Estimates, from a fitted model

# ML-estimated energy gap [electron-volts]; ML-estimated Debye temperature Θ_D [K]; ML-estimated α_L [10⁻⁶/K]
Sn₃P₄: 0.9 287 11.2
Rb2SiCl6: 5.4 168 40.7
Cd₃S₀.₁Se₁.₉MoO₁₀: 4.0 268 14.9
K₃Sn₂Hg₃NO₁₀: 2.7 225 18.7
PrCuSeS: 1.9 268 14.5
P3m1 Cd0.8Cu0.2I2: 2.7 114 21.7
YIn₀.₈₅Ga₀.₁₅Se₃: 1.9 210 10.9
Li2RbBiCl6: 3.5 188 33.5
Sc₃Sr₉.₅₄Ca₀.₄₆Br₃O₁₃: 5.1 364 12.9
SbSnI: 1.1 152 21.5
Si₀.₁₅Ge₂.₈₅F₈ (P2₁/c, #14): 5.6 251 25.0
Ag₂Si₂O₅: 3.6 328 9.7
Rb₃B₀.₉₇Ce₀.₀₃As₂O₈: 5.1 286 26.4
Li₂SrSnTe₄: 1.1 167 21.2
Rb0.05La0.95Nb2SbO8: 3.5 372 8.0
BaMg₂As₂: 1.5 318 13.3
Sr₄Ta₂WO₁₂: 3.9 387 9.9
BaCdSnSe₄: 2.2 174 12.8
CaFeP₂O₇: 3.6 500 11.2
Si0.46Ge0.54: 1.0 457 4.1
SbTeBr (C2/m, #12): 1.4 146 24.0
Ca₂Tm₂CuSO₉: 2.9 421 9.4
Sr₃Se₃BrO₈: 4.3 282 20.4
Cm IrGe3As3: 0.8 344 8.5
BaIr₂O₄: 1.3 271 7.7
CaZnGeS₄: 3.2 305 12.2
AgScGeTe₄: 0.38 164 13.0
La₁₀In₈O₂₇: 3.9 399 9.9
Bi₀.₉Fe₀.₁Mg₂O₆P: 3.3 443 8.6
Cs2CdGeTe4: 1.4 122 29.8
FeZnW₃O₈: 1.2 394 6.5
Ba₀.₀₁Ga₀.₉₉Sb₀.₉₉Te₀.₀₁: 0.68 264 6.6